Estimates from a network trained on simulations for possibly hypothetical materials (not first-principles results)

With ML-HSE06, we obtain for a terbium-on-calcium substitution in dicalcium germanide (Ca2Ge) in Pnma (remark: further charges may be stable; 4f levels left out) an E(+/0) - E_VBM of 0.7 eV.